ML-r²SCAN+U predicts that CoMnAs4O12 in C2 has a bulk modulus B_0 of 68 GPa.

ML-r2SCAN meta-GGA predicts that BaRhCo9 in P63/mmc has a bulk modulus B_0 of 122 GPa.

ML-r2SCAN meta-GGA gives BaSr4Ca5 in P4/mmm a bulk modulus B_0 of 13.6 GPa.

ML-r2SCAN meta-GGA predicts that MnIrPd in P4/nmm has a bulk modulus B_0 of 194 GPa.

ML-r2SCAN meta-GGA predicts that Ta2Ti3P4Ir in P2/m has a bulk modulus B_0 of 194 GPa.

ML-r²SCAN+U predicts that CuNiF4 in Cmmm has a bulk modulus B_0 of 117 GPa.

ML-r2SCAN meta-GGA gives Mg4Rh2PdAg in R-3m a bulk modulus B_0 of 109 GPa.

ML-r²SCAN+rVV10 gives Ba8SiTe5Br2 in I4/mmm a bulk modulus B_0 of 29.6 GPa.

ML-r²SCAN+rVV10 gives Rb3K2AuBi2 in R-3m a bulk modulus B_0 of 15.7 GPa.

ML-r2SCAN meta-GGA gives LiBaMg11 in C2/m a bulk modulus B_0 of 32.1 GPa.

ML-r2SCAN meta-GGA predicts that LaOs2Si2 in I4/mmm has a bulk modulus B_0 of 147 GPa.

ML-r2SCAN meta-GGA gives NiUO4 in Cmmm a bulk modulus B_0 of 153 GPa.